Surrogate-model predictions

Formula	Method	Remark	Work of separation W$_{sep}$ [J m⁻²]
cubic Sc$_{3}$InN(111)/β-Zr$_{2}$N$_{2}$S(0001) stack	ML-r2SCAN+rVV10	this method failed a lab check: work of separation	2.55
cubic hafnium dodecaboride (100)/rhombohedral Sb$_{2}$Te$_{2}$Se(0001) stack	ML-r2SCAN+rVV10	this method failed a lab check: work of separation	0.53